ML-r²SCAN predicts that SrPt2Sn3 in Cmcm has a free-carrier plasma frequency of 3.55 eV.